Compound  Space group  System  Theory  Remark  Result
RuP3  P-1  Se substitutional on P, growth conditions giving the lowest defect formation energy  ML-r2SCAN with HSE06 band edges  further charges may be stable  formation energy with Fermi level in mid gap 0.56 eV
La0.5Y0.5Al0.5Sc0.5O3/Sr0.5Pb0.5ZrO3 on KNbO3(001)  -  -  an ML model of a dielectric-dependent hybrid+SOC  this method failed a lab check  hole barrier from the first layer into the second -0.93 eV
Li3Rb4H2ICl6  I4_1/a  -  ML-r2SCAN+rVV10  -  bulk modulus 18.4 GPa
Fm-3m Pd(111) on R-3m SrZrF6(11-20)  -  -  ML-r2SCAN+rVV10  this method failed a lab check  work of separation 0.45 J/m²
Cs2SiTe2S  C2/m  (100) surface plane  ML-r2SCAN+rVV10  -  surface energy 0.20 J/m²
Sr2CsP3O9  P1  -  ML-r2SCAN meta-GGA  without LO-TO splitting  top optical phonon 1190 cm⁻¹
Cmc21 Si2N2O(110) on R-3 CaSnO3(0001)  -  -  ML-r2SCAN+rVV10  this method failed a lab check  work of separation 1.75 J/m²
Zn2LaCsCl8  R-3  -  ML-r2SCAN+rVV10  -  mean electron mass 33 electron masses